Estimated by a model fitted to DFT

compound; system; method; charge-conserving binding energy for Nb_Hf(-2) + Sn_Hf(-2) → Nb_Hf–Sn_Hf(-4) [eV]
polar orthorhombic HfO2; Nb replacing a Hf atom paired with a Sn_Hf substitution; estimated HSE06; -0.22